Estimates, from a fitted model

For each compound: ML-estimated band gap [eV]; ML-estimated volume per atom [Å³]; ML-estimated ΔH_f [eV/at.]
Gd0.32V2Bi3.68O11 = 2.43 14.49 -1.91
S0.9Se0.1O2 = 3.58 16.20 -1.12
ReSSe0.85Te0.15 (space group P-1) = 1.19 19.27 -0.52
Cu2Si0.68Sn0.32S3 = 1.80 18.51 -0.53
Y2Mg2CoS6 = 1.83 20.5 -1.76
Rb2SnBr5.69I0.31 = 2.49 34.9 -1.41
ZnEr2Te4 = 0.97 31.5 -1.25
TaCu3Se3.6Te0.4 = 2.16 22.6 -0.55
RbBi2F7 = 4.42 16.43 -2.52
In0.29Ga0.71N = 2.35 12.51 -0.51
BaNb2V2O11 = 2.09 14.98 -2.80
K2SnI6 = 1.52 41.7 -0.97
Cs8Nb3Fe5O18 = 2.58 19.10 -2.19
ScPS3.96Se0.04 = 2.43 22.5 -1.09
Gd1.98Sr0.02CuO4 = 1.48 12.79 -2.95
Cr5Pb13Br3O22 = 2.22 17.99 -1.52
orthorhombic Li2Si2S5 (space group Cmcm, No. 63) = 4.34 21.0 -1.11
CdSb2 (space group Pnma) = 0.58 31.2 -0.03
NaDy0.01Y0.99S2 = 3.98 22.5 -2.13
MnYPO = 0.88 15.94 -2.19
Na2SrSiSe4 = 3.34 25.8 -1.36
Cr0.28Ga1.72O3 = 3.85 10.62 -2.26
Ga0.9Sb1.1Te0.3 = 0.47 28.8 -0.25
AgY0.92B0.08SiS4 = 3.06 21.3 -1.21